# Estimates from a network trained on simulations for possibly hypothetical materials

With an ML model of the study of a defect (r2SCAN, against HSE06's band edges), we obtain for Fe_Ge in chalcopyrite MgGeP2 (remark: further charges may be stable) a defect's formation energy in mid-gap, under the growth that favours it of 2.06 eV.
With ML-r2SCAN with HSE06 band edges, we obtain for V_O in Hf2 O5 Sr1 (Pbam) (optimal growth conditions for forming the defect) (remark: further charges may be stable) a formation energy with Fermi level in mid gap of -1.16 eV.
With ML-r2SCAN with HSE06 band edges, we obtain for Ho_Zr in B6 Ba7 O18 Zr1 (R-3) (optimal growth conditions for forming the defect) (remark: further charges may be stable) a formation energy with Fermi level in mid gap of -1.11 eV.
With an ML model of the study of a defect (r2SCAN, against HSE06's band edges), we obtain for vanadium at the Al position in Al1 As1 Ga1 P1 (R3m) (remark: further charges may be stable) a defect's formation energy in mid-gap, under the growth that favours it of 1.44 eV.
With ML-r2SCAN with HSE06 band edges, we obtain for O vacancy in MgGeO3 (R3c) (in the growth that favours it most) (remark: further charges may be stable) a formation energy with Fermi level in mid gap of 1.16 eV.
Calculations on Cd_Sr in As1 N1 O3 Sr2 (Pnma) (optimal growth conditions for forming the defect) with ML-r2SCAN with HSE06 band edges (remark: further charges may be stable) yield a formation energy with Fermi level in mid gap of 1.21 eV.
With an ML model of the study of a defect (r2SCAN, against HSE06's band edges), we obtain for H_i in Al1 B3 O6 (Pca2_1) (remark: further charges may be stable) a defect's formation energy in mid-gap, under the growth that favours it of 1.99 eV.
With ML-r2SCAN+rVV10 with HSE06 band edges, we obtain for V_Nd in Nd1 Rb1 S2 (R-3m) (optimal growth conditions for forming the defect) (remark: further charges may be stable) a formation energy with Fermi level in mid gap of 2.89 eV.
With ML-r2SCAN with HSE06 band edges, we obtain for Co_Hf in Hf1 S2 (Fd-3m) (optimal growth conditions for forming the defect) (remark: further charges may be stable) a formation energy with Fermi level in mid gap of 1.70 eV.
With ML-r2SCAN with HSE06 band edges, we obtain for Pd_Si in O2 Si1 (I-42d) (optimal growth conditions for forming the defect) (remark: further charges may be stable) a formation energy with Fermi level in mid gap of 4.07 eV.
With ML-r2SCAN with HSE06 band edges, we obtain for Sn on P's site in CoP3 (Im-3) (in the growth that favours it most) (remark: further charges may be stable) a formation energy with Fermi level in mid gap of 0.74 eV.
Calculations on Fe_Al in Al2 Fe3 Si3 (P-1) (optimal growth conditions for forming the defect) with ML-r2SCAN with HSE06 band edges (remark: further charges may be stable) yield a formation energy with Fermi level in mid gap of 1.85 eV.
With an ML model of the study of a defect (r2SCAN, against HSE06's band edges), we obtain for Ho_Zr in Ba5 N6 Zr2 (C2/c) (remark: further charges may be stable) a defect's formation energy in mid-gap, under the growth that favours it of 0.83 eV.
With ML-r2SCAN with HSE06 band edges, we obtain for P_Sn in As4 Be2 Si1 Sn1 (I-4) (optimal growth conditions for forming the defect) (remark: further charges may be stable) a formation energy with Fermi level in mid gap of 1.05 eV.
Calculations on Al_Be in Be1 Te2 Zn1 (Pmn2_1) (optimal growth conditions for forming the defect) with ML-r2SCAN+rVV10 with HSE06 band edges (remark: further charges may be stable) yield a formation energy with Fermi level in mid gap of 0.74 eV.
Calculations on Cl_Te in Cd1 Se1 Te4 Zn4 (Imm2) (optimal growth conditions for forming the defect) with ML-r2SCAN+rVV10 with HSE06 band edges (remark: further charges may be stable) yield a formation energy with Fermi level in mid gap of 0.77 eV.